Machine-learning estimates for known or invented materials (not calculations).

According to ML-r²SCAN with HSE06's shift, amorphous Ge62Se22Te16 (remark: a learned potential made the glass; this method failed a lab check) has a predicted Tauc gap of 0.43 eV.
At the ML-r²SCAN with HSE06's shift level, amorphous Sc46Ta32Lu22 oxide (remark: a learned potential made the glass; this method failed a lab check) shows a predicted Tauc gap of 4.99 eV.
At the ML-r²SCAN with HSE06's shift level, amorphous La57Ta43 oxide (remark: a learned potential made the glass; this method failed a lab check) shows a predicted Tauc gap of 5.13 eV.
According to ML-r²SCAN with HSE06's shift, amorphous WCaBOxNy (W:Ca:B = 80:11:9, O:N = 50:50) (remark: a learned potential made the glass; this method failed a lab check) has a predicted Tauc gap of 2.98 eV.
According to ML-r²SCAN with HSE06's shift, amorphous SiCaBOxNy (Si:Ca:B = 67:23:10, O:N = 24:76) (remark: a learned potential made the glass; this method failed a lab check) has a predicted Tauc gap of 4.61 eV.
According to ML-r²SCAN with HSE06's shift, amorphous B0.59Ti0.21Y0.2O1.605 (remark: a learned potential made the glass; this method failed a lab check) has a predicted Tauc gap of 4.44 eV.
At the ML-r²SCAN with HSE06's shift level, amorphous Ta60Zr30Ba10 oxide (remark: a learned potential made the glass; this method failed a lab check) shows a predicted Tauc gap of 4.81 eV.
According to ML-r²SCAN with HSE06's shift, amorphous Hf0.79Sr0.15Si0.06O1.85 (remark: a learned potential made the glass; this method failed a lab check) has a predicted Tauc gap of 5.59 eV.
According to ML-r²SCAN with HSE06's shift, amorphous Ge12Sb42Se24Te22 (remark: a learned potential made the glass; this method failed a lab check) has a predicted Tauc gap of 0.58 eV.
According to ML-r²SCAN with HSE06's shift, amorphous As8Se80Sr12 (remark: a learned potential made the glass; this method failed a lab check) has a predicted Tauc gap of 1.57 eV.
According to ML-r²SCAN with HSE06's shift, amorphous Si0.59La0.33Ti0.08O1.835 (remark: a learned potential made the glass; this method failed a lab check) has a predicted Tauc gap of 4.85 eV.
According to ML-r²SCAN with HSE06's shift, amorphous Hf0.46Ta0.45Si0.09O2.225 (remark: a learned potential made the glass; this method failed a lab check) has a predicted Tauc gap of 4.92 eV.